Calculated results with some random noise added

Crystal	Symmetry	Case	Method	Remark	Result
monoclinic HfO2	P21/c	Sn_Hf-N_i pair	approximate HSE06	N_i can rearrange into a lower defect	binding energy (positive if they attract) (Sn_Hf(0) + N_i(+1) → Sn_Hf–N_i(+1)) 0.18 eV
wurtzite GaN	-	nearest-neighbour pair of S occupying one N site and the F_N substitutional defect	approximate HSE06	-	binding energy for E_F pinned at mid-gap -0.93 eV
theta-Al2O3	-	F in place of one O atom paired with substitutional N on the O sublattice	approximate HSE06	-	transition level above valence band (0/-2) 6.52 eV
4H-SiC	P63mc	interstitial C atom next to the P-on-C substitution	approximate HSE06	P_C–C_i(0) is lower with its parts further apart	(+1/0) level measured from the valence band maximum 1.66 eV
Hf0.5Zr0.5O2 in hafnia's polar orthorhombic form, with Hf and Zr in alternate (001) planes	-	substitutional C on the O site and F on the O sublattice on neighbouring sites	approximate HSE06	-	(+3/+1) level measured from the valence band maximum 2.97 eV